Surrogate-model predictions for known or invented materials (not simulated directly):

ML-r2SCAN+rVV10 predicts that a neutral Zn-site vacancy in Zn$_5$As$_2$Se$_2$ [P$\bar{4}$m2] (Zn-rich) has a ΔE$_f$ of 0.85 eV.

ML-r²SCAN gives a neutral Li vacancy in Li3OsH7 [Cm] (Li-rich) a ΔE$_f$ of 2.70 eV.

ML-r²SCAN gives a neutral P-site vacancy in NaGa$_3$P$_6$ [P1] (P-rich) a ΔE$_f$ of 1.90 eV.

ML-r²SCAN gives a neutral Cd-site vacancy in Cd$_4$Al$_6$O$_{13}$ [I$\bar{4}$3m] (Cd-rich) a ΔE$_f$ of 6.67 eV.

ML-r²SCAN predicts that a neutral O-site vacancy in bilayer calcium ruthenate (Ca$_3$Ru$_2$O$_7$) [I4/mmm] (O-rich) has a ΔE$_f$ of 3.65 eV.

ML-r2SCAN+rVV10 predicts that a neutral Ni-site vacancy in nickelous oxide (NiO) [P4/nmm] (Ni-rich) has a ΔE$_f$ of 2.19 eV.

ML-r2SCAN+rVV10 predicts that a neutral Sb-site vacancy in scandium monoantimonide (ScSb) [Fm$\bar{3}$m] (Sb-rich) has a ΔE$_f$ of 3.33 eV.

ML-r²SCAN predicts that a neutral Rh vacancy in AcRh [Pm-3m] (Rh-rich) has a ΔE$_f$ of 0.78 eV.

ML-r2SCAN+U gives a neutral P vacancy in CoRu2O2(PO4)2 [P21/c] (P-rich) a ΔE$_f$ of 10.14 eV.

ML-r²SCAN predicts that a neutral Co-site vacancy in Ti$_5$NbGa$_2$CoIr [P4mm] (Co-rich) has a ΔE$_f$ of 1.38 eV.

ML-r²SCAN gives a neutral F-site vacancy in Rb$_7$O$_3$F [Cmcm] (F-rich) a ΔE$_f$ of 6.05 eV.

ML-r²SCAN gives a neutral Mg-site vacancy in TaRh$_4$Mg$_3$ [P4/mmm] (Mg-rich) a ΔE$_f$ of 2.88 eV.